Estimated by a model fitted to DFT

At the ML-predicted HSE06 hybrid DFT level, Al on Si's site next to interstitial K in 3C-SiC [F-43m] shows a binding energy of the complex ((Al_Si-K_i)^0 from Al_Si^-1 + K_i^+1, energy released on pairing) of 0.68 eV.
According to ML-HSE06 hybrid DFT, a complex of silver substituting for lanthanum and aluminum substituting for lanthanum in hexagonal La2O3 [P-3m1, No. 164] has a binding energy of the complex ((Ag_La-Al_La)^+1 from Ag_La^0 + Al_La^+1, energy released on pairing) of 0.56 eV.
According to estimated HSE06 hybrid DFT, As on Mo's site next to Nb on Mo's site in 2H-MoS2 [P63/mmc] has a binding energy of the complex (n-type limit, E_F = E_c, energy released on pairing) of -0.42 eV.
According to estimated HSE06 hybrid DFT, a complex of the hafnium vacancy and the lithium interstitial in monoclinic ordered Hf0.5Zr0.5O2 [Pc, No. 7] (compositionally ordered alloy) has a binding energy of the complex ((V_Hf-Li_i)^-3 from V_Hf^-4 + Li_i^+1, energy released on pairing) of 2.79 eV.
According to ML-predicted HSE06 hybrid DFT, a complex of the copper interstitial and the vanadium interstitial in diamond cubic Si has a binding energy of the complex (n-type limit, E_F = E_c, energy released on pairing) of 0.93 eV.
At the estimated HSE06 hybrid DFT level, a complex of magnesium substituting for boron and scandium substituting for boron in h-BN [P63/mmc, No. 194] shows a binding energy of the complex ((Mg_B-Sc_B)^+1 from Mg_B^+1 + Sc_B^0, energy released on pairing) of 1.33 eV.
At the surrogate HSE06 hybrid DFT level, N on O's site next to interstitial O in beta-Ga2O3 [C2/m] shows a binding energy of the complex (n-type limit, E_F = E_c, energy released on pairing) of -0.59 eV.
According to ML-HSE06 hybrid DFT, a complex of silicon substituting for oxygen and tungsten substituting for zirconium in monoclinic ZrO2 has a binding energy of the complex ((Si_O-W_Zr)^-2 from Si_O^-2 + W_Zr^0, energy released on pairing) of 0.99 eV.
According to ML-predicted HSE06 hybrid DFT, Mg on Ti's site next to Se on O's site in rutile TiO2 [P42/mnm] has a binding energy of the complex ((Mg_Ti-Se_O)^0 from Mg_Ti^-2 + Se_O^+2, energy released on pairing) of 0.45 eV.
At the estimated HSE06 hybrid DFT level, a complex of germanium substituting for indium and silicon substituting for indium in monoclinic ZnGaInO4 [P2/m, No. 10] (compositionally ordered alloy) shows a binding energy of the complex ((Ge_In-Si_In)^+2 from Ge_In^+1 + Si_In^+1, energy released on pairing) of -0.15 eV.
At the ML-HSE06 hybrid DFT level, a complex of germanium substituting for gallium and the potassium interstitial in wurtzite GaN shows a binding energy of the complex (neutral pair from neutral constituents, energy released on pairing) of -0.34 eV.
At the estimated HSE06 hybrid DFT level, As on N's site next to a vacancy of Si in β-Si3N4 [P63/m] shows a binding energy of the complex ((As_N-V_Si)^-3 from As_N^0 + V_Si^-3, energy released on pairing) of 2.95 eV.
According to ML-estimated HSE06 hybrid DFT, C on Zn's site next to a vacancy of S in zinc-blende ZnS [F-43m] has a binding energy of the complex (neutral pair from neutral constituents, energy released on pairing) of 1.52 eV.
According to ML-HSE06 hybrid DFT, Cd on Si's site next to a vacancy of Si in alpha-quartz SiO2 [P3221] has a binding energy of the complex ((Cd_Si-V_Si)^0 from Cd_Si^0 + V_Si^0, energy released on pairing) of 3.35 eV.
At the ML-estimated HSE06 hybrid DFT level, a complex of the magnesium vacancy and the chromium interstitial in cubic MgO [Fm-3m, No. 225] shows a binding energy of the complex (neutral pair from neutral constituents, energy released on pairing) of 9.65 eV.
At the ML-predicted HSE06 hybrid DFT level, a complex of fluorine substituting for oxygen and the lithium interstitial in rhombohedral AlLaO3 [R-3c, No. 167] shows a binding energy of the complex (p-type limit, E_F = E_v, energy released on pairing) of -0.07 eV.
At the ML-predicted HSE06 hybrid DFT level, a complex of barium substituting for scandium and silicon substituting for scandium in bixbyite Sc2O3 shows a binding energy of the complex ((Ba_Sc-Si_Sc)^0 from Ba_Sc^-1 + Si_Sc^+1, energy released on pairing) of 0.91 eV.
At the ML-estimated HSE06 hybrid DFT level, a complex of tellurium substituting for oxygen and zirconium substituting for indium in bixbyite In2O3 shows a binding energy of the complex (n-type limit, E_F = E_c, energy released on pairing) of 0.04 eV.
According to estimated HSE06 hybrid DFT, a complex of beryllium substituting for hafnium and the nickel interstitial in m-HfO2 has a binding energy of the complex ((Be_Hf-Ni_i)^+1 from Be_Hf^-1 + Ni_i^+2, energy released on pairing) of 2.95 eV.
At the ML-estimated HSE06 hybrid DFT level, a complex of germanium substituting for aluminum and the sodium interstitial in θ-Al2O3 shows a binding energy of the complex (E_F = E_v + E_g/2, energy released on pairing) of -0.53 eV.
At the ML-estimated HSE06 hybrid DFT level, Hf on Y's site next to Zn on Y's site in cubic Y2O3 [Ia-3] shows a binding energy of the complex ((Hf_Y-Zn_Y)^0 from Hf_Y^+1 + Zn_Y^-1, energy released on pairing) of 0.5 eV.
According to surrogate HSE06 hybrid DFT, a complex of manganese substituting for tin and yttrium substituting for tin in romarchite (SnO) has a binding energy of the complex (neutral pair from neutral constituents, energy released on pairing) of 0.47 eV.
At the ML-predicted HSE06 hybrid DFT level, B on Ge's site next to interstitial vanadium (V, which isn't a vacancy) in diamond-cubic Ge [Fd-3m] shows a binding energy of the complex (n-type limit, E_F = E_c, energy released on pairing) of 0.36 eV.
According to ML-HSE06 hybrid DFT, a complex of the copper interstitial and the vanadium interstitial in diamond (C) has a binding energy of the complex ((Cu_i-vanadium_i)^0 from Cu_i^0 + vanadium_i^0, energy released on pairing) of 2.93 eV.
At the ML-predicted HSE06 hybrid DFT level, a complex of fluorine substituting for phosphorus and the sodium interstitial in cubic GaP shows a binding energy of the complex ((F_P-Na_i)^+3 from F_P^+2 + Na_i^+1, energy released on pairing) of -0.54 eV.
At the ML-HSE06 hybrid DFT level, a complex of silicon substituting for germanium and yttrium substituting for germanium in α-quartz GeO2 shows a binding energy of the complex (neutral pair from neutral constituents, energy released on pairing) of 0.41 eV.
At the ML-HSE06 hybrid DFT level, Ag on In's site next to interstitial N in zinc-blende InP [F-43m] shows a binding energy of the complex (neutral pair from neutral constituents, energy released on pairing) of 1.19 eV.
At the ML-HSE06 hybrid DFT level, a complex of scandium substituting for calcium and the cobalt interstitial in fluorite CaF2 shows a binding energy of the complex ((Sc_Ca-Co_i)^+1 from Sc_Ca^+1 + Co_i^0, energy released on pairing) of 0.43 eV.
According to surrogate HSE06 hybrid DFT, a complex of bromine substituting for oxygen and phosphorus substituting for hafnium in zircon-type HfSiO4 has a binding energy of the complex ((Br_O-P_Hf)^-2 from Br_O^-1 + P_Hf^-1, energy released on pairing) of 2.48 eV.
At the ML-estimated HSE06 hybrid DFT level, a complex of indium substituting for silicon and strontium substituting for silicon in zircon (ZrSiO4) shows a binding energy of the complex (p-type limit, E_F = E_v, energy released on pairing) of 0.05 eV.
According to surrogate HSE06 hybrid DFT, a complex of beryllium substituting for aluminum and phosphorus substituting for arsenic in B3 AlAs has a binding energy of the complex (neutral pair from neutral constituents, energy released on pairing) of 0.05 eV.
According to estimated HSE06 hybrid DFT, a complex of germanium substituting for titanium and the carbon interstitial in antiferrodistortive TiSrO3 has a binding energy of the complex ((Ge_Ti-C_i)^-2 from Ge_Ti^0 + C_i^-2, energy released on pairing) of 0.11 eV.